Estimates for ideal, clean interfaces

According to ML-predicted r²SCAN+rVV10, Pd₃Te₂(010) on a titanium(101̄0) substrate has a W_sep of 3.6 J/m2.